We used a machine-learned model to estimate what the named method would give for every value below; these are not calculations or measurements. Some random noise has been added.

Estimated pair binding energy (positive = bound) for neutral pair from neutral constituents for the $\mathrm{Na_{Ge}}$-$\mathrm{H_{i}}$ complex in zinc-blende SiGe (chemically ordered alloy) (ML-predicted HSE): about 2.48 eV.
For the segregation energy (negative when the best interface site is more stable than a site inside the semiconductor) for scandium at an interstitial site at the plane of contact between La5Si3 (relaxed from COD 1531377) and Si(100) (remark: an idealized interface), the ML-predicted r²SCAN value is about -1.6 eV.
The ML-predicted HSE association energy (positive means attraction) for neutral pair from neutral constituents for a vacancy of Se next to Zr on Zn's site in zinc-blende ZnSe (F-43m) is 1.6 eV.
In ML-predicted r²SCAN, the segregation energy (negative when the best interface site is more stable than a site inside the semiconductor) associated with niobium at an interstitial site at the buried interface of PtIn2-covered Ge(110) (remark: an idealized interface) is -2.67 eV.
In the ML-predicted r²SCAN description of an extra cobalt atom between lattice sites at the interface that Si(111) forms with Nb6C5 (remark: an idealized interface), the dopant segregation energy (best interface site relative to the semiconductor interior, negative if the interface is preferred) is -1.9 eV.
[ML-predicted r²SCAN] The separation energy per unit area (after relaxation, impurity kept on the side that minimizes the energy) for Cr(110) bonded to baddeleyite-type ZrO2(111) with chlorine at a dose of 6.1e14 cm^-2 in between (remark: not checked against measurements) is about 0.08 J m⁻².
As for the first-neighbour pair formed by an empty W lattice site and an added sulfur atom on top of the layer in ML WS2, the pair binding energy (energy of the isolated neutral defects minus that of the neutral pair) with ML-predicted HSE comes out at 1.8 eV.
Estimated binding energy Eb (neutral pair from neutral constituents, isolated defects minus complex) for Mn on Si's site next to interstitial N in diamond cubic Si (Fd-3m) (ML-predicted HSE): about 1.9 eV.
At the ML-predicted r²SCAN level, the dopant segregation energy (positive if the dopant prefers the semiconductor interior to every interface site) for the amorphous SixGe1−xO2 (x = 0.9)/Si(100) interface with interstitial scandium (remark: an idealized interface; a learned potential made the glass) is about -3.23 eV.
Next is a pair made of a lanthanum-for-zinc substitution and the oxygen interstitial (La_Zn–O_i) in zinc(II) selenide (ZnSe), where ML-predicted HSE puts the binding energy (> 0 is attractive) for neutral defects at about 3.18 eV.
In the case of the interface between Mo(110) and Pd2Si(10-11) containing 9.4 atoms of oxygen per square nanometre (remark: this method has passed no lab check, and failed one on pairs that react), the film-substrate work of separation (including relaxation, with the impurity remaining on the surface where it is more stable) from ML-predicted r²SCAN+rVV10 is about 1.7 J m⁻².
Note on the N–Ga complex (N_O–Ga_Sc) in C-type scandium oxide: pairing energy (> 0 is attractive) for neutral pair from neutral constituents with ML-predicted HSE is 0.21 eV.
For the relaxed interfacial work of separation of Ti-terminated Ti2AlC(0001) covered first with 3.5 boron atoms per square nanometre and then with Zn(0001) (remark: this method has passed no lab check, and failed one on pairs that react), ML-predicted r²SCAN+rVV10 yields about 3.47 J m⁻².
This section concerns the Sc_i–V_P center in GaP, whose association energy (neutral defects, positive = bound) in ML-predicted HSE is about 2.3 eV.
Evaluating the association energy (> 0 is attractive) for neutral pair from neutral constituents for the Cl–Ba complex (Cl_N–Ba_Ga) in alpha-gallium(III) nitride with ML-predicted HSE gives 3.28 eV.
Here the best-site segregation energy (interface minus semiconductor interior) for arsenic substituting for Ge located at the Ge(100)/amorphous Ho0.7Si0.3O1.41N0.16 boundary (remark: an idealized interface; a learned potential made the glass) is given by ML-predicted r²SCAN as -0.3 eV.
For reference, the ML-predicted r²SCAN+rVV10 relaxed work of separation (impurity left on the energetically preferred surface) for NbC(001) coated with Mo(110), with a sheet density of 6.0e14 oxygen atoms per cm² at the boundary (remark: this method has passed no lab check, and failed one on pairs that react) is about 1.3 J m⁻².
